Machine-learning estimates for known or invented materials.

ZnP (zinc phosphide) in Ibam was studied in ML-DFT-HSE06, where its estimated band gap equals 0.89 eV.
Within ML-DFT-r2SCAN, B1 Bi1 S3 Sc2 Te3 in P-1 is found to have an electronic permittivity by r2SCAN of 9.8.
orthorhombic CaBr2(100) on a cubic PbS(100) substrate was studied in ML-r²SCAN+rVV10 with HSE06 band edges, where its valence offset (film less substrate) equals -3.25 eV.
The (011) surface of N4 O1 Sc5 in Immm was studied in ML-DFT-r2SCAN, where its surface energy equals 1.95 J/m².